These calculated values have been blurred a little, so none is exact

## A-type lanthanum oxide, Ge(La)–Si(La) complex
approximate HSE results
association energy (> 0 is attractive) for (Ge(La)–Si(La))^2- from Ge(La)^3- + Si(La)^1+: 0.84 eV